Estimates from a network trained on simulations for real and hypothetical materials

ML-DFT-r2SCAN predicts that Ru₂B₃ on InAlP₂(110) has an interface energy of 1.1 J/m².